These calculated values have been blurred a little, so none is exact

monoclinic O₂Zr, (Ta_Zr–Va_O) defect complex; approximate HSE06; charge-state transition level (+/2+) under the CBM: 1.31 eV